A fitted model's guesses for known or invented materials (not calculations):

hexagonal Zr20Ga5C9N6 [P63/mmc, #194] by ML-r²SCAN => permittivity at 633 nm (ε1) 2.2
MgTiAgBiS5 [P2/c] by ML-r²SCAN => elastic constant (C13) 45 GPa